## junction between InAs and CdSTe (Te content 25%), coherently strained to (001)-oriented GaSb
ML-HSE06 + spin-orbit coupling results
predicted first layer's gap: 0.271 eV